{"compound": "HfZr₃", "space_group": "P6₃/mmc", "method": "ML-r2SCAN meta-GGA", "shear modulus G [GPa]": 48.8}
{"compound": "AlCu₇Ga₈O₁₆", "space_group": "C2/m", "method": "ML-r2SCAN meta-GGA", "shear modulus G [GPa]": 66}
{"compound": "KAuH₃", "space_group": "Cmmm", "method": "ML-r2SCAN+rVV10", "shear modulus G [GPa]": 11.7}
{"compound": "Sr₃ScZn₂", "space_group": "P4/mmm", "method": "ML-r2SCAN meta-GGA", "shear modulus G [GPa]": 17.7}
{"compound": "Sr2BiGeP5", "space_group": "Cmc21", "method": "ML-r2SCAN+rVV10", "shear modulus G [GPa]": 27.9}
{"compound": "Ca3Gd3TlGeN2", "space_group": "R-3m", "method": "ML-r2SCAN+rVV10", "shear modulus G [GPa]": 54}
{"compound": "FeAl₂Te₄", "space_group": "R3̄m", "method": "ML-r2SCAN+rVV10", "shear modulus G [GPa]": 16.3}
{"compound": "Pd₂GeRu", "space_group": "Pmmn", "method": "ML-r2SCAN meta-GGA", "shear modulus G [GPa]": 54}
{"compound": "SrZn2MoN4", "space_group": "P41212", "method": "ML-r2SCAN meta-GGA", "shear modulus G [GPa]": 51}
{"compound": "Sr2Mg4NiS7", "space_group": "R-3m", "method": "ML-r2SCAN meta-GGA", "shear modulus G [GPa]": 44.0}
{"compound": "Tm₅TlSn₂", "space_group": "I4/mcm", "method": "ML-r2SCAN+rVV10", "shear modulus G [GPa]": 39.2}
{"compound": "RbYCu₂O₄", "space_group": "P4/mmm", "method": "ML-r2SCAN meta-GGA", "shear modulus G [GPa]": 57}